Estimated by a model fitted to DFT

surrogate HSE06 gives the nearest-neighbour pair of substitutional Mg on the Hf site and the K interstitial in HfO2 in Pca21 (remark: shallow levels aren't counted) a -1/-3 thermodynamic level (from VBM) of 6.06 eV. ML-HSE06 gives one O atom in place of a host N atom and La at a site normally held by B on neighbouring sites in h-BN in P63/mmc (remark: shallow levels aren't counted) a thermodynamic +2/+1 level above the valence band of 0.05 eV. ML-predicted HSE06 predicts that a complex of Ge in place of one In atom and a N atom at an interstitial site in bixbyite In2O3 in Ia-3 (remark: shallow levels aren't counted) has a +2/+1 thermodynamic level below the CBM of 0.96 eV. estimated HSE06 gives substitutional As on the Si sublattice paired with a Be atom occupying a Si site in α-quartz SiO2 in P3221 (remark: shallow levels aren't counted) a distance of the 0/-1 level below the conduction band of 5.78 eV. ML-estimated HSE06 predicts that substitutional Sc on the Sn site immediately neighbouring a vacancy left by a missing Sn atom in rutile SnO2 (remark: shallow levels aren't counted) has a transition level above valence band (-1/-2) of 2.43 eV. ML-HSE06 gives the Sr-on-Al substitution and a single Hf atom replacing Al on neighbouring sites in theta-Al2O3 in C2/m an energy released by the reaction Hf_Al(-1) + Sr_Al(-1) → Hf_Al–Sr_Al(-2) of 0 eV. estimated HSE06 gives a nearest-neighbor pair of a lanthanum atom occupying a hafnium site and boron on the hafnium site in Hf0.5Zr0.5O2 in hafnia's polar orthorhombic form, with Hf and Zr in alternate (001) planes a binding energy when E_F lies at mid-gap of 0.54 eV. surrogate HSE06 predicts that Sn substituting for Al paired with the Al vacancy in wurtzite AlN in P63mc has an energy released by the reaction Sn_Al(+1) + v_Al(0) → Sn_Al–v_Al(+1) of 0.37 eV. surrogate HSE06 predicts that titanium replacing a gallium atom paired with an extra, interstitial carbon atom in β-Ga2O3 (remark: shallow levels aren't counted) has a position of the +2/+1 level above the VBM of 2.61 eV. ML-predicted HSE06 gives a C_Ga substitution beside substitutional boron on the gallium sublattice in zinc-blende GaAs a binding energy (positive if they attract) (B_Ga(0) + C_Ga(0) → B_Ga–C_Ga(0)) of 0 eV. ML-hybrid DFT (HSE06) predicts that Sr on C's site next to interstitial vanadium (V, which isn't a vacancy) in 4H-SiC in P63mc has a binding energy (neutral pair from neutral constituents, > 0 is attractive) of 3.13 eV. estimated r2SCAN gives N interstitial in the +3 charge state in GeO2 in P42/mnm (rutile) a kinetic barrier to long-range diffusion of 1.47 eV.